# Neural-network predictions for possibly hypothetical materials

Cd7Bi5 in No. 12
functional: ML-r2SCAN+rVV10
daylight through a 10 nm film: 14.2 %

FrAgBr2H in No. 14
functional: ML-r2SCAN+rVV10 shifted to the HSE06 gap
refractive index at 589 nm: 1.94

rock-salt ThP(100) with an α-V3S(101) overlayer, fit 2
functional: ML-r2SCAN+rVV10
contact potential: 1.02 eV

Ba2MnV2O8 in No. 12
functional: ML-r2SCAN+U
formation energy with spin-orbit coupling: -2.87 eV/atom

SrRu4Sb12 in Im-3
functional: ML-DFT-r2SCAN
remark: probably metallic, and in good metals electrons carry most of the heat
minimum lattice thermal conductivity: 0.655 W/(m K)

Sc(TeO3)Cl in Pnna, at 300 K
functional: ML-DFT-r2SCAN
frequency below which heat is carried (90%): 322 cm-1

Cs3InAs2 in No. 14, (10-1) slab, from the bulk band edges
functional: ML-DFT-HSE06
electron affinity: 1.19 eV

BaSr6 in P-1
functional: ML-DFT-r2SCAN
elastic constant (C33): 24 GPa

La3InAu3 in No. 44
functional: ML-DFT-r2SCAN
states at the Fermi level: 0.86 per eV per atom

K3Sc2IrO6 in No. 12
functional: ML-r2SCAN + SOC
r2SCAN gap with the coupling: 2.54 eV

Co24Pt7Pb4 in No. 87
functional: ML-DFT-r2SCAN
elastic constant (C33): 225 GPa

KInO2 in No. 63
functional: ML-DFT-r2SCAN
gap slope with pressure: 47 meV/GPa